Surrogate-model predictions

crystal	space group	case	theory	remark	transition level above valence band (+1/-1) [eV]
polar orthorhombic hafnium(IV) oxide	Pca2_1	As(O)-Ti(Hf) pair	estimated HSE06	shallow levels aren't counted	2.62